Surrogate-model predictions

diamond, +2 state of W atom at an interstitial site; ML-r2SCAN; rate-limiting migration barrier: 3.37 eV
Cu2O (Pn-3m), interstitial phosphorus diffusion, cuprite, charge +1; ML-r2SCAN; kinetic barrier to long-range diffusion: 0.86 eV
rhombohedral LaAlO3, interstitial Sb atoms, q = +3; estimated HSE06; migration barrier: 1.73 eV
ZrSiO4 (I41/amd), vacancy-mediated gallium diffusion, zircon-type, on O's site, paired with a vacancy of O, charge -1; ML-estimated HSE06; energy barrier for diffusion (excluding formation): 3.49 eV
wurtzite GaN, P on interstitial sites in the +1 charge state; ML-r2SCAN; migration barrier: 1.16 eV
NiSi (Pnma), H migration by the interstitial mechanism, orthorhombic; ML-r2SCAN; kinetic barrier to long-range diffusion: 0.49 eV
bulk 2H-WS2, vanadium interstitial migration, +3 charge state; ML-estimated r2SCAN; migration barrier: 1.31 eV
TiN (Fm-3m), Lu_N with a neighbouring V_N, rock-salt; ML-r2SCAN; migration barrier: 3.72 eV
ZnTe, S interstitial with charge +2, zinc-blende; surrogate r2SCAN; hopping barrier for long-range diffusion: 0.74 eV
Al2O3, 0 state of C in interstitial configuration, θ-phase; ML-r2SCAN; migration energy: 1.55 eV
SrTiO3, vacancy-mediated F_O (V_O partner) with charge +1, tetragonal; ML-predicted r2SCAN; migration energy: 1.59 eV
YOF (R-3m), As atom at an interstitial site in the +1 charge state, rhombohedral; ML-predicted r2SCAN; migration barrier: 1.44 eV